Estimates for ideal, clean interfaces

* hexagonal ZrTe(10-11) grown on orthorhombic BaSiO3(001): ML-estimated r2SCAN+rVV10 (remark: this method failed a lab check: work of separation) work of separation per unit area 1.21 J m⁻²
* Ce(111) on SnO(001): ML-estimated r2SCAN+rVV10 (remark: this method failed a lab check: a work of adhesion's change between two substrates) interface separation energy 0.9 J m⁻²
* tetragonal CoPt(101) grown on tetragonal BaWO4(101): ML-estimated r2SCAN+rVV10 (remark: this method failed a lab check: work of separation) work of separation per unit area 0.53 J m⁻²
* rhombohedral Ni3C(11-23) grown on cubic V3Ge(100): ML-estimated r2SCAN+rVV10 work of separation per unit area 4.33 J m⁻²
* hexagonal TiB2(10-12) grown on hexagonal Hf(10-11): ML-estimated r2SCAN+rVV10 work of separation per unit area 5.39 J m⁻²
* cubic SrPd2(100) grown on monoclinic Co2Al9(001): ML-estimated r2SCAN+rVV10 work of separation per unit area 3.07 J m⁻²
* Im-3m V(100) on R-3m KLaO2(10-14): ML-estimated r2SCAN+rVV10 (remark: this method failed a lab check: work of separation) work of separation per unit area 0.94 J m⁻²
* Pm-3m FeRh(111) on Fm-3m TaN(100): ML-estimated r2SCAN+rVV10 work of separation per unit area 2.79 J m⁻²